Properties predicted by machine learning (not calculations):

When monolayer Sb2Te3 on Pd(110) is calculated with ML-r²SCAN+rVV10 with HSE06 band edges (remark: this method failed a lab check), the electron barrier is 0.07 eV.
We ran ML-r²SCAN+rVV10 on Ba6PdSe5 in C2/m and found that its hole mass is 2.49 m_e.
When Al7Ca3HO20Sn3 in Cm is calculated with ML-HSE06, the electronic permittivity is 3.04.
When Ba6ZnIn in I4/mmm is calculated with ML-r²SCAN, the bulk modulus is 12.6 GPa.
When CaInLaN4Si in I-4 is calculated with ML-HSE06, the estimated band gap is 3.34 eV.
We ran ML-r²SCAN on (Al2O3)0.77(GeO2)0.23 glass (remark: a learned potential made the glass) and found that its static dielectric constant is 8.8.
When interstitial Zn in magnesium metagermanate in Pnma is calculated with an ML model of the study of a defect (r²SCAN, against HSE06's band edges, with one trapped carrier's self-interaction removed) (remark: further charges may be stable), the defect's formation energy in mid-gap, under the growth that favours it is 3.73 eV.
When La vacancy diffusion in AcLa4N5 in Immm (ion charge: 3, path: the easiest) is calculated with ML-r²SCAN on a learned potential's paths, the migration barrier is 1.74 eV.
We ran ML-r²SCAN with HSE06 band edges on CrGe on O-terminated diamond(001) (remark: this method failed a lab check) and found that its electron barrier is 3.13 eV.
When a dilute Bi dopant in elemental tin in I4_1/amd is calculated with ML-r²SCAN, the heat of solution from its element is 0.23 eV.
We ran ML-r²SCAN+rVV10 on (SnO2)0.689(In2O3)0.096(SiO2)0.181(Al2O3)0.034 glass (remark: a learned potential made the glass) and found that its density is 5.82 g/cm³.
When Hf on the W site in tungsten(VI) oxytetrabromide in I4 is calculated with ML-HSE06 (remark: further charges may be stable), the transition level above valence band (0/-1) is 0.61 eV.
We ran ML-r²SCAN+D3 on amorphous Sb24As7Ge9Se60 (remark: a learned potential made the glass) and found that its formation energy is -0.16 eV/atom.
When C12H14N6O in Cc is calculated with ML-r²SCAN+rVV10 (remark: without LO-TO splitting), the highest zone-center phonon is 3255 cm⁻¹.
When an Au(111) contact to Bi2Ti4O11(100) is calculated with ML-r²SCAN+rVV10 with HSE06 band edges (remark: this method failed a lab check), the electron barrier is 1.05 eV.
We ran ML-r²SCAN on the (010) surface of Al7FeNi8 in P-1 and found that its work function is 4.80 eV.